Values estimated by a neural network for known or invented materials

Ta61B39 amorphous alloy by ML-DFT (r2SCAN) (remark: a learned potential made the glass) -> ρ 14.17 g/cm³
NiSi(111) covered by Al(111) by ML-r2SCAN+rVV10 (remark: this method failed a lab check) -> ideal work of separation 2.49 J m⁻²
GeSi3S8 [P-4], interstitial S by ML-hybrid DFT (HSE06) (remark: further charges may be stable) -> charge-state transition level (+/0) referenced to the VBM 0.69 eV
In3Nb2O4 [R-3m, No. 166], (10-14) surface by ML-r2SCAN+rVV10 -> workfunction 3.80 eV
TiNbBiO6 [C2] by ML-DFT (r2SCAN) -> G-modulus 60 GPa
Li2CeAs2 [P-3m1, No. 164], temperature: 300 by ML-r2SCAN+rVV10 -> r2SCAN-BTE orientationally averaged lattice thermal conductivity at 300 K in the isotopically pure limit 11.4 W m-1 K-1
Mg2In3TiS8 [R-3m, No. 166], In interstitial by ML-r2SCAN+rVV10 with HSE06 band edges (remark: further charges may be stable) -> charge-state transition level (+/0) referenced to the VBM 1.73 eV
a-Al2O3-SiO2-SrO (36.6 mol% SrO and 22 mol% Al2O3, balance SiO2) by ML-hybrid DFT (HSE06) (remark: a learned potential made the glass) -> estimated band gap including tail states 5.30 eV